Learned estimates of DFT results:

ML-r2SCAN+rVV10 predicts that CuGeO₃ in C2/m has a F_vib including zero-point energy at 298 K of 48 meV/atom.

ML-r2SCAN gives PbScO₂F in P4mm a max. longitudinal piezo coefficient d of 40.2 pC/N.

ML-r2SCAN predicts that MgW₂O₅ in Pbcn has a stiffness coefficient c12 of 129 GPa.

ML-r2SCAN+rVV10 gives Y₂AuSe in Cmcm an E_coh with spin-orbit coupling of 5.29 eV atom⁻¹.